Approximate values from a learned model for known or invented materials (not calculations):

compound, symmetry, theory, ρλ product along the least favorable axis [×10⁻¹⁶ Ω m²]
Sn4PdPt3Ca2, "P-4m2, No. 115", ML-r2SCAN, 40.3
Cu2Ho3Si4, "P-62m, No. 189", ML-r2SCAN, 31.6
SrCrGe2, "Pnma, No. 62", ML-r2SCAN, 100
GaBe2Ta4Tb3Ge5N2, "I4/mmm, No. 139", ML-r2SCAN, 55
CaHfRh2, P41212, ML-r2SCAN, 23.4
Sr2CuPt3Ge4, P-4m2, ML-r2SCAN, 35.5
YAg2PSe4, I222, ML-r2SCAN+rVV10, 540
RhNiCdLaO6, "Cm, No. 8", ML-r2SCAN+U, 406
Sn2AuPd6, "C2/m, No. 12", ML-r2SCAN, 14.3
La2AgGe3Pd5Pt4Au3, "P-4m2, No. 115", ML-r2SCAN, 34.4
Zn5Rh6Ca, "Cmmm, No. 65", ML-r2SCAN, 12.7
ScIr6Si4, P-6m2, ML-r2SCAN, 32.0
In5Mg4Nb2, "Fmmm, No. 69", ML-r2SCAN, 29.8
FeLiP, "P4/nmm, No. 129", ML-r2SCAN, 273
Fe6Zn5AlSr2, "P1, No. 1", ML-r2SCAN, 44.2
Ba2Pd2Ga, Immm, ML-r2SCAN, 46.0
SnZn3Mg4, "P4/mmm, No. 123", ML-r2SCAN, 9.7
GaCuSr, "C2/m, No. 12", ML-r2SCAN, 32.4
V2ReLa2, "Pnma, No. 62", ML-r2SCAN, 42.9
Au6Ag2Cd9Zn3, "P3m1, No. 156", ML-r2SCAN+rVV10, 17.8
Pd2MoTi3C2, "P3m1, No. 156", ML-r2SCAN, 19.7
Ca3Cu3Sb2Ir4, "P-1, No. 2", ML-r2SCAN, 47.6
Al5IrRh6, "Immm, No. 71", ML-r2SCAN, 28.2
CaCu13Pd2Au5, R-3m, ML-r2SCAN, 15.3